Values estimated by a neural network for real and hypothetical materials (not calculations)

compound	method	remark	result
KTaO3/SrSnO3 on YInO3(001)	an ML model of a dielectric-dependent hybrid + spin-orbit coupling	this method failed a lab check	valence band offset Ev(KTaO3) − Ev(SrSnO3) 0.5 eV
β-(Al0.75Ga0.25)2O3/β-(Al0.625Ga0.375)2O3 heterojunction, (−201) orientation, at the in-plane lattice constant of β-Al0.25Ga1.75O3	an ML model of a dielectric-dependent hybrid + spin-orbit coupling	this method failed a lab check	valence band offset Ev(β-Al1.5Ga0.5O3) − Ev(β-Al1.25Ga0.75O3) -0.1 eV
BaSnO3/Ba0.5Ca0.5Sn0.25Ge0.75O3 on KTaO3(001)	an ML model of a dielectric-dependent hybrid + spin-orbit coupling	this method failed a lab check	valence band offset Ev(BaSnO3) − Ev(Ba0.5Ca0.5Sn0.25Ge0.75O3) -0.5 eV
β-Al0.75Ga1.25O3/β-Al0.25In0.25Ga1.5O3 on β-AlIn0.25Ga0.75O3(−201)	an ML model of a dielectric-dependent hybrid + spin-orbit coupling	this method failed a lab check	valence band offset Ev(β-Al0.75Ga1.25O3) − Ev(β-Al0.25In0.25Ga1.5O3) -0.3 eV
AgNbO3/Sr0.5Pb0.5HfO3 heterojunction, (001) orientation, at the in-plane lattice constant of Sr0.5Pb0.5ZrO3	an ML model of a dielectric-dependent hybrid + spin-orbit coupling	this method failed a lab check	valence band offset Ev(AgNbO3) − Ev(Sr0.5Pb0.5HfO3) 0.0 eV
K0.5Na0.5Ta0.5Nb0.5O3/KNbO3 on SrTiO3(001)	an ML model of a dielectric-dependent hybrid + spin-orbit coupling	this method failed a lab check	valence band offset Ev(K0.5Na0.5Ta0.5Nb0.5O3) − Ev(KNbO3) -0.1 eV
PbZrO3/BaZr0.5Sn0.5O3 heterojunction, (001) orientation, at the in-plane lattice constant of AgNbO3	an ML model of a dielectric-dependent hybrid + spin-orbit coupling	this method failed a lab check	valence band offset Ev(PbZrO3) − Ev(BaZr0.5Sn0.5O3) 1.4 eV
β-(Al0.25Ga0.75)2O3/β-Al0.75In0.25GaO3 heterojunction, (−201) orientation, at the in-plane lattice constant of β-Al0.75Ga1.25O3	an ML model of a dielectric-dependent hybrid + spin-orbit coupling	this method failed a lab check	valence band offset Ev(β-Al0.5Ga1.5O3) − Ev(β-Al0.75In0.25GaO3) -0.1 eV